According to ML-r2SCAN+rVV10 with HSE06 band edges, Ti-terminated tetragonal perovskite-type PbTiO$_{3}$(100) with an AgMg(110) overlayer has a Schottky barrier height for electrons of 0.37 eV.
According to ML-r2SCAN+rVV10 with HSE06 band edges, Nb(110) on YF3(010) (β-YF3 structure) has a Schottky barrier height for electrons of 3.25 eV.
According to ML-r2SCAN+rVV10 with HSE06 band edges, rhombohedral trifluoride-type AlF$_{3}$(01$\bar{1}$2) with a CuPd(110) overlayer has a Schottky barrier height for electrons of 2.16 eV.
At the ML-r2SCAN+rVV10 with HSE06 band edges level, Au(001) on La2SiO5(−101) (X1 oxyorthosilicate structure) shows a Schottky barrier height for electrons of 3.55 eV.
At the ML-r2SCAN+rVV10 with HSE06 band edges level, Pd(001) on HfO2(001) (tetragonal zirconia structure) shows a Schottky barrier height for electrons of 2.34 eV.
At the ML-r2SCAN+rVV10 with HSE06 band edges level, zircon-type YVO$_{4}$(110) with a TiAl(101) overlayer shows a Schottky barrier height for electrons of 0.30 eV.
At the ML-r2SCAN+rVV10 with HSE06 band edges level, rock salt-type MgO(001) with a Pt(001) overlayer shows a Schottky barrier height for electrons of 4.21 eV.
At the ML-r2SCAN+rVV10 with HSE06 band edges level, zircon-type YPO$_{4}$(100) with an Al$_{3}$Sc(111) overlayer shows a Schottky barrier height for electrons of 3.04 eV.
At the ML-r2SCAN+rVV10 with HSE06 band edges level, lithium metasilicate-type Li$_{2}$SiO$_{3}$(100) with a Ga(010) overlayer shows a Schottky barrier height for electrons of 4.09 eV.
At the ML-r2SCAN+rVV10 with HSE06 band edges level, ZrO$_{2}$(110) (polar orthorhombic hafnia type) with an Al(111) overlayer shows a Schottky barrier height for electrons of 1.32 eV.
According to ML-r2SCAN+rVV10 with HSE06 band edges, Sb(0001) on La2O3(0001) (A-type sesquioxide structure) has a Schottky barrier height for electrons of 3.14 eV.
According to ML-r2SCAN+rVV10 with HSE06 band edges, Ir(111) on LiTaO3(10−10) (lithium niobate structure) has a Schottky barrier height for electrons of 1.98 eV.
According to ML-r2SCAN+rVV10 with HSE06 band edges, TiAl(101) on Sc2Si2O7(110) (thortveitite structure) has a Schottky barrier height for electrons of 1.50 eV.
At the ML-r2SCAN+rVV10 with HSE06 band edges level, ilmenite-type ZnTiO$_{3}$(10$\bar{1}$4) with a Cd(0001) overlayer shows a Schottky barrier height for electrons of 0.87 eV.
According to ML-r2SCAN+rVV10 with HSE06 band edges, Sb(0001) on Hf-ended SrHfO3(101) (orthorhombic perovskite structure) has a Schottky barrier height for electrons of 3.44 eV.
At the ML-r2SCAN+rVV10 with HSE06 band edges level, Tl(0001) on CaO(110) (rock salt structure) shows a Schottky barrier height for electrons of 2.03 eV.
At the ML-r2SCAN+rVV10 with HSE06 band edges level, Sr-terminated orthorhombic perovskite-type SrHfO$_{3}$(010) with a Cd(0001) overlayer shows a Schottky barrier height for electrons of 2.66 eV.
At the ML-r2SCAN+rVV10 with HSE06 band edges level, Cu(111) on MgF2(101) (rutile structure) shows a Schottky barrier height for electrons of 3.37 eV.
According to ML-r2SCAN+rVV10 with HSE06 band edges, TiO$_{2}$(001) (brookite type) with a Pd(001) overlayer has a Schottky barrier height for electrons of 1.03 eV.
According to ML-r2SCAN+rVV10 with HSE06 band edges, antifluorite-type Li$_{2}$O(111) with a Sb(0001) overlayer has a Schottky barrier height for electrons of 5.43 eV.
According to ML-r2SCAN+rVV10 with HSE06 band edges, TiO$_{2}$(001) (anatase type) with a CuZn(110) overlayer has a Schottky barrier height for electrons of 0.16 eV.
At the ML-r2SCAN+rVV10 with HSE06 band edges level, matlockite-type LaOCl(001) with a Re(0001) overlayer shows a Schottky barrier height for electrons of 1.70 eV.
According to ML-r2SCAN+rVV10 with HSE06 band edges, scheelite-type CaWO$_{4}$(001) with a Hf(0001) overlayer has a Schottky barrier height for electrons of 1.00 eV.
According to ML-r2SCAN+rVV10 with HSE06 band edges, zircon-type YPO$_{4}$(100) with a Pd(111) overlayer has a Schottky barrier height for electrons of 4.30 eV.